V2O5 (#12), Mn at the vanadium position (Mn_V)
functional: ML-r2SCAN+rVV10, against HSE06's band edges
ionisation energy of the defect's deepest level with respect to the closer band edge: 1.42 eV

CuBaO2 (#62)
functional: ML-DFT (r2SCAN)
frequency of the strongest IR mode: 423 1/cm

Rh9La3SiB2 (#164)
functional: ML-DFT (r2SCAN)
lowest plasmon frequency: 12.7 eV

ordered Cs0.8K0.2I (#71)
functional: ML-r2SCAN+SOC
α (VB spin splitting): 0.0000 eV Å

Au3K2S2I (#166)
functional: ML-r2SCAN+D4
density: 5.98 g/cc

RuAl (110) bonded to YF3 (010)
functional: ML-r2SCAN+rVV10
remark: this method failed a lab check
work of adhesion Wad (at most 2γ_metal): 0.467 J/m^2

RuZrY2I7F7 (#4)
functional: ML-DFT (r2SCAN)
total intensity of the IR-active modes: 5496 km/mol

AlFeLa3Te7 (#173)
functional: ML-DFT (r2SCAN)
Debye temperature from the mean phonon frequency: 217 K